Estimated by a model fitted to DFT

compound; theory; remark; work of separation per unit area [J/m²]
Fd-3m HfW2 (100) on Fm-3m ZrB12 (100); ML-predicted r²SCAN+rVV10; -; 6.33
Pnma MoGe2(100) on R-3m RbTmO2(10-11); ML-predicted r²SCAN+rVV10; this method failed a lab check: work of separation; 0.72
Ibam SiS2 (010) on Pm-3m RbAu (100); ML-predicted r²SCAN+rVV10; -; 0.31
Pm-3m SrTl(111) on Fd-3m Ge(110); ML-predicted r²SCAN+rVV10; this method failed a lab check: work of separation; 1.64